Estimates from a network trained on simulations for known or invented materials (not calculations):

ML-r²SCAN gives HfV2N3 (space group C2/m, No. 12) a formation energy from the elements of -1.5 eV per atom.
ML-r²SCAN+rVV10 with HSE06 band edges predicts that the cadmium(10-10)–1L-InSe interface (remark: this method failed a lab check) has an n-type Schottky barrier of 0.1 eV.
ML-r²SCAN predicts that Ti8BiSb2 (space group C2/m) has a B0 of 104 GPa.
ML-r²SCAN+rVV10 predicts that a neutral Se-site vacancy in Cs2Li2ZrSe4 (space group C222, No. 21) (Se-rich) has an E_f of 4.7 eV.
ML-r²SCAN predicts that a (100) slab of NdMoSrO6 (space group P21/c, No. 14) (remark: 4f levels left out) has an E_vac − E_VBM of 6.5 eV.
ML-r²SCAN+rVV10 predicts that the (010) surface of OsBr4 (space group Pbca) (from the bulk band edges) has an E_vac − E_VBM of 6.1 eV.
ML-r²SCAN gives Rb2LiFeH6 (space group P-3m1, No. 164) (at 300 K) a lattice thermal conductivity κl in the absence of isotopic disorder of 2.8 W/(m·K).
ML-r²SCAN+rVV10 predicts that the cobalt disilicide (111)–1L-SnS2 interface has an unrelaxed separation energy per unit area of 0.9 J/m².
ML-r²SCAN gives Ni6Zn5In (space group Immm) (remark: without LO-TO splitting) a highest Γ-point phonon frequency of 265 1/cm.
ML-HSE06 with spin–orbit coupling predicts that the ZnxMg1−xSe (x = 0.0625)/In0.3125Al0.25Ga0.4375As0.125Sb0.875 heterojunction on InAs(001) (remark: this method failed a lab check) has a valence band offset ΔEv (positive if lower in the second layer) of -2.2 eV.
ML-r²SCAN predicts that MnAuSe2 (space group R3m, No. 160) has a B0 of 52 GPa.
ML-r²SCAN+rVV10 with HSE06 band edges predicts that Sb replacing Se in GeSe (space group Pnma, No. 62) (remark: further charges may be stable) has a trap level Et − Ev (0/1-) of 0.3 eV.